Surrogate-model predictions

monoclinic ZrO2, extra, interstitial carbon atom beside a niobium atom occupying a zirconium site by ML-HSE06 (remark: shallow levels aren't counted) → energy of the -2/-3 transition above the valence band top 4.96 eV
4H-SiC [P63mc], nearest-neighbor pair of Ti in place of one Si atom and an O_Si substitution by ML-HSE06 (remark: shallow levels aren't counted) → 0/-1 charge-state transition energy above the VBM 2.72 eV
rutile TiO2 [P42/mnm], Li occupying one Ti site in the first coordination shell of Fe at a site normally held by Ti by ML-estimated HSE06 (remark: shallow levels aren't counted) → -4/-5 level, VBM-referenced 3.32 eV
monoclinic HfO2 [P21/c], nearest-neighbour pair of one Se atom in place of a host O atom and Ba substituting for Hf by ML-predicted HSE06 (remark: shallow levels aren't counted) → location of ε(+4/+2) above the valence band edge 1.37 eV
hexagonal BN, one Fe atom in place of a host B atom and a single Ca atom replacing B on neighbouring sites by estimated HSE06 (remark: shallow levels aren't counted) → thermodynamic 0/-1 level above the valence band 2.5 eV
alpha-Al2O3 [R-3c], nearest-neighbor pair of an extra, interstitial fluorine atom and yttrium in place of one aluminum atom by ML-HSE06 (remark: shallow levels aren't counted) → transition level for +2/+1 relative to the VBM 0.02 eV
HfZrO4 [Pc], Lu_Zr-Zn_Zr pair, an ordered alloy by surrogate HSE06 (remark: shallow levels aren't counted) → transition level above valence band (-1/-3) 1.49 eV
diamond-cubic Ge [Fd-3m], one Te atom in place of a host Ge atom and a vacancy on the Ge sublattice on neighbouring sites by ML-HSE06 (remark: shallow levels aren't counted) → (0/-1) level measured from the valence band maximum 0.23 eV
2H-WSe2, Te on the Se site beside Ge substituting for W by surrogate HSE06 (remark: shallow levels aren't counted) → 0/-1 ionization level above the VBM 0.38 eV
α-quartz SiO2 [P3221], extra C atom between lattice sites as a nearest neighbour of one Cd atom in place of a host Si atom by ML-estimated HSE06 (remark: shallow levels aren't counted) → E(+2/+1) − E_VBM 0.29 eV
cubic Y2O3 [Ia-3], Al on Y's site next to interstitial Na by surrogate HSE06 (remark: shallow levels aren't counted) → transition level above valence band (0/-1) 5.4 eV
rhombohedral LaAlO3, nearest-neighbour pair of a single W atom replacing Al and As at a site normally held by O by ML-predicted HSE06 (remark: shallow levels aren't counted) → ε(+1/0) − E_V 3.72 eV